Machine-learning estimates, not calculations

NbSb2(20-1) (C2/m)/NaO(10-10) (P-62m); ML-predicted r²SCAN+rVV10 (remark: this method failed a lab check: work of separation); ideal work of separation 0.99 J/m2
TiSb2(110) (I4/mcm)/Ru2B3(10-12) (P6_3/mmc); ML-predicted r²SCAN+rVV10; ideal work of separation 3.03 J/m2
YTaO4(001) (P2/c)/Cu3NbSe4(110) (P-43m); ML-predicted r²SCAN+rVV10; ideal work of separation 0.8 J/m2
NbO(100) (Pm-3m)/Cu2GeTe3(010) (Imm2); ML-predicted r²SCAN+rVV10; ideal work of separation 2.04 J/m2